ML-DFT-HSE06 predicts that C10H6F2N4 (space group P-1) has an electronic contribution to the dielectric constant of 2.84.
ML-DFT-r2SCAN gives Cd2PdO4 (space group Pbam) an electronic contribution to the dielectric constant of 7.35.
ML-r2SCAN+U and HSE06 predicts that Ge2AlTaO6 (space group C2/m) has an electronic contribution to the dielectric constant of 4.42.
ML-DFT-HSE06 predicts that Ba₂TmSbO₆ (space group P2₁/c) has an electronic contribution to the dielectric constant of 3.81.
ML-DFT-r2SCAN predicts that Na4Li5(BO3)3 (space group C2/c) has a r2SCAN electronic dielectric constant of 2.43.
ML-r2SCAN and r2SCAN+rVV10 predicts that Sr2ZrTe4 (space group Pbam) has an electronic contribution to the dielectric constant of 8.6.
ML-DFT-HSE06 gives Mg₂NF (space group Fd3̄m) an electronic contribution to the dielectric constant of 3.39.
ML-DFT-r2SCAN gives MnNbTe (space group F4̄3m) a r2SCAN electronic dielectric constant of 25.9.
ML-DFT-HSE06 predicts that Tl₂O₃ (space group C2/m) has an electronic contribution to the dielectric constant of 6.72.
ML-DFT-HSE06 predicts that La₆ZrBi₃Sb₃O₂₆ (space group I4̄2d) has an electronic contribution to the dielectric constant of 4.24.
ML-DFT-r2SCAN gives AlSmAgS₃ (space group Cmcm) an electronic contribution to the dielectric constant of 6.98.
ML-DFT-HSE06 gives TiCrFeAl (space group F4̄3m) an electronic contribution to the dielectric constant of 20.2.
ML-DFT-r2SCAN predicts that Na₄Al₃Ge₃Se₁₂Br (space group P4̄3n) has an electronic contribution to the dielectric constant of 4.37.
ML-DFT-r2SCAN gives InLa₂AlO₆ (space group P1̄) a r2SCAN electronic dielectric constant of 4.42.
ML-DFT-HSE06 gives CaCoF₄ (space group I4₁/a) an electronic contribution to the dielectric constant of 2.25.
ML-HSE06, on the structure from r2SCANh predicts that Li₆BeO₄ (space group C2) has a high-frequency dielectric constant (HSE06) of 2.66.